# Neural-network predictions (not first-principles results)

| Compound | Space group | Method | Remark | Result |
|---|---|---|---|---|
| a-Fe0.46Ta0.11Si0.31B0.12 | - | ML-r²SCAN | a learned potential made the glass | formation energy -0.08 eV/atom |
| BiNiPtGa | #216 | ML-r²SCAN | - | plasma frequency 5.57 eV |